Surrogate-model predictions

cubic Fe(111)/rhombohedral SrSn2As2(0001) interface by ML-predicted r2SCAN+rVV10 → interfacial work of separation 2.6 J/m^2
Ce(111) on Al-ended Ti2AlN(0001) (211 MAX structure) by ML-predicted r2SCAN+rVV10 (remark: this method has passed no lab check, and failed one on pairs that react) → interfacial work of separation 2.5 J/m^2
tetragonal Hf2Si(001)/tetragonal LaOCl(001) interface by ML-predicted r2SCAN+rVV10 (remark: this method failed a lab check: work of separation) → interfacial work of separation 0.9 J/m^2
cubic TmMg(100)/CrB-type TaB(111) interface by ML-predicted r2SCAN+rVV10 → interfacial work of separation 3.4 J/m^2
K(110) deposited on HfGeO4(001) by ML-predicted r2SCAN+rVV10 (remark: this method failed a lab check: a work of adhesion's change between two substrates) → interfacial work of separation 0.7 J/m^2
orthorhombic NiSi(001)/cubic GaAs(110) interface by ML-predicted r2SCAN+rVV10 (remark: this method failed a lab check: work of separation) → interfacial work of separation 1.5 J/m^2
Cu(111) deposited on NiSi(210) by ML-predicted r2SCAN+rVV10 (remark: this method has passed no lab check, and failed one on pairs that react) → interfacial work of separation 3.1 J/m^2
cubic LaPd3(111)/C15 YRh2(111) interface by ML-predicted r2SCAN+rVV10 → interfacial work of separation 2.8 J/m^2
P4132 Ta3Al2C(100) on Cmcm CaSO4(010) by ML-predicted r2SCAN+rVV10 (remark: this method failed a lab check: work of separation) → interfacial work of separation 1.1 J/m^2
Pt3Sn(111) deposited on ZnF2(100) by ML-predicted r2SCAN+rVV10 (remark: this method has passed no lab check, and failed one on pairs that react) → interfacial work of separation 0.5 J/m^2
orthorhombic TlF(100)/monoclinic ZrSe3(001) interface by ML-predicted r2SCAN+rVV10 → interfacial work of separation 0.3 J/m^2
trigonal TiTe2(0001)/TiO2(100) (P42/mnm) interface by ML-predicted r2SCAN+rVV10 (remark: this method failed a lab check: work of separation) → interfacial work of separation 0.2 J/m^2